Estimates, from a fitted model

Columns: ML-estimated Poisson's ratio ν; ML-estimated atomic volume [Å³]; ML-estimated bulk modulus [GPa]; ML-estimated Debye characteristic temperature [K]
CrF₆Tl₃ = 0.33 18.2 33 170
TiNbHC = 0.25 10.2 200 600
Au₆Ge₅ (C2/c, monoclinic) = 0.38 18.3 100 170
GaTl₂ = 0.41 26 38 96
scandium triiodide = 0.24 38 14 130
BaGa₂La₂O₇ = 0.28 14.1 120 420
CePr = 0.26 34 26 140
KNi₂Sb₂Zn = 0.29 22 48 230